Formula	Space group	Case	Functional	Remark	Result
Cr3Mn2Ge2	R-3m, #166	-	ML-r2SCAN	-	bulk modulus 85 GPa
ZnInSbTe	R3m, #160	Sb-site vacancy	ML-r2SCAN+rVV10 with HSE06 band edges	further charges may be stable	transition level above valence band (0/-1) 0.37 eV
TaO(SbO4)	Pnma, #62	-	ML-r2SCAN	-	hole mass 2.71 m_e
V2Ir3Pt	Pmm2, #25	neutral Pt-site vacancy, Pt-rich	ML-r2SCAN	-	formation energy 2.69 eV
CaZrSn5O13 (100)	Aea2, #41	-	ML-r2SCAN	-	ionization energy 7.08 eV
Pr2Mn2O3Se2	I4/mmm	-	ML-r2SCAN	4f levels left out	estimated band gap 1.26 eV
HgBe4TeSe3	P3m1	(0001) surface	ML-r2SCAN+rVV10	-	surface energy 0.35 J/m²
La3CdO	C2/m	-	ML-r2SCAN+rVV10	-	bulk modulus 53 GPa
Cs2LaGdO4	P-3m1, #164	-	ML-HSEsol	-	formation energy -2.71 eV per atom
GdZr7TaReO20	P-4m2	-	ML-r2SCAN	-	mean linear thermal expansion at 300 K 8.7 ppm/K
KHfF5	Cmce	Nb on Hf's site	ML-DD-RSH-CAM	further charges may be stable	transition level above valence band (+1/0) 6.78 eV
orthorhombic InSbS3 (001) on rutile CoF2 (100)	-	-	ML-r2SCAN+rVV10	this method failed a lab check	work of separation 0.31 J/m²
C9H8BrNO2	P-1, #2	-	ML-GW (G0W0 from HSE06)	-	estimated band gap 5.04 eV
Li(110) on ScPO4(100) (zircon structure)	-	-	ML-r2SCAN+rVV10	this method failed a lab check	work of separation 0.90 J/m²
gamma-orthorhombic B	-	substitutional Al atom	ML-r2SCAN with HSE06 band edges	further charges may be stable	transition level above valence band (+1/0) 0.90 eV
Ca12La8Fe2Pt3Au10	Imm2, #44	-	ML-PBEsol + spin-orbit coupling	-	phonon-limited resistivity at 300 K 120 μΩ cm
Sc2WO6	P4_2/mnm, #136	Br atom occupying an O lattice site	ML-HSE06	further charges may be stable	transition level above valence band (+1/0) 3.28 eV
Zr8InFe12C5	R-3, #148	-	ML-r2SCAN	-	bulk modulus 156 GPa
Au3SnP7	P21/m	interstitial H	ML-r2SCAN with HSE06 band edges	further charges may be stable	transition level above valence band (0/-1) 0.43 eV
Au (110)/arsenene monolayer junction	-	-	ML-r2SCAN+rVV10 with HSE06 band edges	this method failed a lab check	electron barrier 0.65 eV
melt-quenched amorphous silicon germanium zirconium oxide (Ge/(Si+Ge+Zr) = 0.26, Zr/(Si+Ge+Zr) = 0.11)	-	-	ML-r2SCAN	a learned potential made the glass	static dielectric constant 5.08
bcc V (110) deposited on cubic ZnSe (110)	-	-	ML-r2SCAN+rVV10 with HSE06 band edges	this method failed a lab check	electron barrier 0.18 eV
BaAl2(P2O7)2	P-1	-	ML-HSE06	-	estimated band gap 7.58 eV
PdGe in contact with ZnTe (001)	-	-	ML-r2SCAN with HSE06 band edges	this method failed a lab check	electron barrier 1.22 eV